Estimates, from a fitted model

# ML-estimated energy gap [eV]; ML-estimated formation enthalpy [eV/atom]; ML-estimated volume per atom V₀ [Å³]
PI2.7Cl0.3 = 2.5 -0.19 39
RbGdTe3Zn = 2.0 -1.24 34
MnBaSiO4 (Pnma, #62) = 4.5 -3.01 14.6
AlHg2RbTe4 = 1.4 -0.55 34
CuCl2·H2O = 2.7 -0.89 14.4
Cu3Si0.9Bi0.1Se3S = 1.3 -0.38 20
Lu0.7Gd0.3Br3 = 4.7 -2.11 33
Ce1.7Sm0.3Zr2O7 (Fd-3m, #227) = 3.2 -3.85 13.8
Eu2SeI2O11 = 3.2 -1.64 14.9
CoNd2CaO5 = 2.3 -3.05 13.4
SmZnAs0.97P0.03S = 1.4 -1.37 22
ZnSbSe2Br = 1.8 -0.59 27
PdRb2Se2 = 1.5 -1.01 29
PdSnSe1.2S2.8 (C2/m, #12) = 1.2 -0.39 22
Cs6CdS4 = 3.0 -1.25 38
CaCo4H7O9 = 2.8 -1.39 8.6